Estimates, from a fitted model

Table. ML-estimated energy gap [electron-volts].
KLi4As0.95P0.05O5 = 5.51
NdNiIn5O10 = 2.87
BaDy9I5In6Se21 = 1.83
Nd3BS3O3 = 2.55
Al0.09In0.91P = 1.57
Mn0.9Co0.1OF3 = 2.02
In0.95Ga0.05As = 0.45
AlCl1.2F1.8 = 8.69
Ag3NbSe4 = 2.05
AgYO2 = 3.69
Be0.37Zn0.63O = 4.50
HfLi2SrSe4 = 2.49
MoTeO = 0.90
La0.08CdGa1.92O4 = 3.68
Cu2AsO4Cl0.92F0.08 = 2.48
La0.9Y0.1H3 = 2.02
SrCd0.98Hg0.02SiS4 = 3.58
Hf6Sc3N11 = 1.56
EuH1.6F0.4 = 1.77
Bi2SCl2O11 = 4.42
B0.97Cu0.03 (Fd-3m, cubic) = 1.51
Ag0.3Cu1.7ZnSnSe4 = 1.00
MgSe5O14 = 4.06
CaCuSe0.03S0.97F = 3.22
K2Se0.9S0.1 = 1.86
Na2Zn3SnAs3.84P0.16 = 0.83
ZnK6Se4 = 2.76
In3TlTe5 = 1.08
Dy2Te2S2O13 = 4.49
Ag2SrGe0.96Si0.04S4 (I-42m, tetragonal) = 1.83
NaSiNO = 5.61
KTe0.08S1.92O3 = 3.58